{"compound": "Cu₃Ni", "space_group": "Imm2", "method": "ML-r²SCAN", "shear modulus [GPa]": 63}
{"compound": "Mg₂AlTc₂Rh₃", "space_group": "Pbam", "method": "ML-r²SCAN", "plasma energy ħω_p [eV]": 3.9}